Rough figures, taken from calculations and perturbed at random

Ir (space group Fm-3m), Cr on Ir moving with a neighbouring V_Ir, fcc by approximate r2SCAN -> migration barrier (in all three dimensions) 2.28 eV